CoSi$_{2}$(111)/ML phosphorene contact
functional: ML-r2SCAN+rVV10 with HSE06 band edges
remark: this method failed a lab check
electron barrier height: 0.6 eV